Surrogate-model predictions (not simulated directly)

With an ML model of a dielectric-dependent hybrid with spin–orbit coupling, we obtain for a BaTi$_{0.5}$Ge$_{0.5}$O$_3$/bismuth scandate heterostructure grown on SrHfO$_3$(001) (remark: this method failed a lab check) an electron barrier from the first layer into the second of 0.23 eV.
With ML-DFT-HSE06, we obtain for La$_4$Pr$_2$Ti$_2$C$_4$O$_{21}$ in C2/m, monoclinic an electronic permittivity of 3.64.
With ML-PBEsol+U, we obtain for YTcO4 in C2/c a static dielectric constant of 22.7.
Calculations on germanium(110) covered by Nb$_3$Au(110), fit 2 with ML-r2SCAN+rVV10 (remark: this method failed a lab check) yield a work of separation of 3.74 J/m².
With ML-DFT-r2SCAN, we obtain for the (101) surface of Ca2Sc6Al5Ga3Ag7 in P4/nmm a surface energy of 1.25 J/m².
Calculations on iridium(111) bonded to magnesium gallate (001) with ML-r2SCAN+rVV10 with HSE06 band edges yield an electron barrier of 2.08 eV.
Calculations on an aluminum arsenide (110)/calcium carbonate (0001) stack with ML-r2SCAN+rVV10 with HSE06 band edges yield a valence offset (film less substrate) of 3.06 eV.
With ML-DFT-HSE06, we obtain for the (0001) surface of MoO$_2$ in P6$_3$/mmc, hexagonal (from the bulk band edges) an ionization potential of 6.67 eV.
With ML-r2SCAN+rVV10, we obtain for molybdenum(111)/1L α-In$_2$Se$_3$ (octahedral indium down) a unrelaxed work of separation of 4.28 J/m².
Calculations on Tl$_4$TiS$_4$ in P2$_1$/c, monoclinic with ML-r2SCAN+rVV10 yield a hole mass of 1.94 m_e.
Calculations on FeMo4S8 in P63/mmc with ML-DFT-HSE06 yield an estimated band gap of 0.13 eV.
Calculations on Cd14SnS16 in P-42m with ML-r2SCAN+rVV10 yield an estimated band gap of 1.40 eV.